Task: estimate the ML-r2SCAN result for a-Si0.35Sc0.34La0.31O1.675 (remark: a learned potential made the glass).
Answer: ΔE_form -3.5 eV atom⁻¹